Estimated by a model fitted to DFT

| Formula | Symmetry | System | Method | Remark | (4+/6+) level relative to the valence band maximum [eV] |
|---|---|---|---|---|---|
| monoclinic HfO2 | P21/c | As on O's site next to Lu on Hf's site | ML-HSE06 | shallow levels aren't counted | 1.1 |